Estimates for ideal, clean interfaces

We ran ML-r2SCAN+rVV10 on Pm-3m ZrIr3(111) on R-3c Al2O3(0001) (remark: this method failed a lab check: work of separation) and found that its W_sep is 2.11 J/m².